Within ML-r2SCAN, a neutral Sr vacancy in Sr4CoCu3 (Im-3m) is found to have a change in total supercell magnetisation on introducing a vacancy of 0.040 μ_B.

A neutral vacant antimony site (VSb) in cubic Ca₂InSb₁₃ (Fm3̄m) was studied in ML-r2SCAN+rVV10, where its change in total supercell magnetisation on introducing a vacancy equals 0.002 μ_B.

Within ML-r2SCANh, a neutral O vacancy in ZnNiSi2O6 (C2/c) is found to have a change in total supercell magnetisation on introducing a vacancy of 0.001 μ_B.

A neutral vacant hydrogen site (VH) in triclinic C₁₄H₁₁N₃O₂S (P1̄) was studied in ML-r2SCAN, where its change in total supercell magnetisation on introducing a vacancy equals 0.921 μ_B.